compound	symmetry	case	functional	result
V₂AlSe₂S₂	C2/m	temperature: 300 K	ML-r2SCAN	isotopically pure lattice thermal conductivity 6.4 W/(m·K)
CdMgGe₂Te₅S	Pm	temperature: 300	ML-r2SCAN+rVV10	mean κ_lat at 300 K with no phonon–isotope scattering (r2SCAN phonon BTE) 1.50 W/(m·K)
HgIn₂S₄ (mercury thioindate)	C2/c	-	ML-r2SCAN+rVV10	mean κ_lat at 300 K with no phonon–isotope scattering (r2SCAN phonon BTE) 1.21 W/(m·K)
Ga₂S₃ (digallium trisulfide)	I4₁/amd	-	ML-r2SCAN	mean κ_lat at 300 K with no phonon–isotope scattering (r2SCAN phonon BTE) 2.66 W/(m·K)
GaSi2C2N	C2/m	temperature: 300	ML-r2SCAN	mean κ_lat at 300 K with no phonon–isotope scattering (r2SCAN phonon BTE) 123 W/(m·K)
Ga₃Sb₄P	Cc	temperature: 300 K	ML-r2SCAN+rVV10	isotopically pure lattice thermal conductivity 13.5 W/(m·K)
WHfBaO₆	Pnnm	temperature: 300 K	ML-r2SCAN	isotopically pure lattice thermal conductivity 2.54 W/(m·K)
ZrRb₂P₂	Ibam	temperature: 300 K	ML-r2SCAN+rVV10	isotopically pure lattice thermal conductivity 1.33 W/(m·K)
Mg2SnGeP4	I-4	at 300 K	ML-r2SCAN	isotopically pure lattice thermal conductivity 19.8 W/(m·K)
Bi₆LaSbS₁₂	P2₁/m	temperature: 300 K	ML-r2SCAN	isotopically pure lattice thermal conductivity 0.89 W/(m·K)
Na₂GeSe₃	Cmce	temperature: 300 K	ML-r2SCAN	isotopically pure lattice thermal conductivity 0.66 W/(m·K)
Ni₃YRb₂Sb₃Se₁₀	Immm	-	ML-r2SCAN+rVV10	mean κ_lat at 300 K with no phonon–isotope scattering (r2SCAN phonon BTE) 0.65 W/(m·K)
KAlSnP2	R3m	temperature: 300	ML-r2SCAN+rVV10	mean κ_lat at 300 K with no phonon–isotope scattering (r2SCAN phonon BTE) 7.3 W/(m·K)
SnCu₄ScHO₆	Pmm2	temperature: 300 K	ML-r2SCAN	isotopically pure lattice thermal conductivity 4.6 W/(m·K)
Sn₁₀Ni₁₀Ti₂Ta₃Sc₅	R3	temperature: 300 K	ML-r2SCAN	isotopically pure lattice thermal conductivity 8.2 W/(m·K)
Zn₂CdCaTe₄	Ibca	-	ML-r2SCAN+rVV10	mean κ_lat at 300 K with no phonon–isotope scattering (r2SCAN phonon BTE) 0.86 W/(m·K)
Sc₄Te₂SeS₄	C2/m	-	ML-r2SCAN+rVV10	mean κ_lat at 300 K with no phonon–isotope scattering (r2SCAN phonon BTE) 3.8 W/(m·K)
ZnTiS₂O₈	P4mm	temperature: 300 K	ML-r2SCAN+U	isotopically pure lattice thermal conductivity 2.09 W/(m·K)
Sn₅As₃Se₉O₃F	P6₃/m	temperature: 300 K	ML-r2SCAN	isotopically pure lattice thermal conductivity 0.50 W/(m·K)
Co₃V₂PaO₁₂	P4̄3m	temperature: 300 K	ML-r2SCAN+U	isotopically pure lattice thermal conductivity 4.0 W/(m·K)
CdCu₂GeTe₂O₂	C2	-	ML-r2SCAN+rVV10	mean κ_lat at 300 K with no phonon–isotope scattering (r2SCAN phonon BTE) 2.23 W/(m·K)
AuK₅O₂Br₂	Pbam	temperature: 300 K	ML-r2SCAN	isotopically pure lattice thermal conductivity 0.99 W/(m·K)
LiSbTe₂	Fd3̄m	temperature: 300	ML-r2SCAN+rVV10	mean κ_lat at 300 K with no phonon–isotope scattering (r2SCAN phonon BTE) 0.87 W/(m·K)
FeGaO₃	Pnma	-	ML-r2SCAN	mean κ_lat at 300 K with no phonon–isotope scattering (r2SCAN phonon BTE) 5.6 W/(m·K)